Task: estimate the ML-HSE06 result for C5H6OS (P21/c).
Answer: ε_∞ 3.0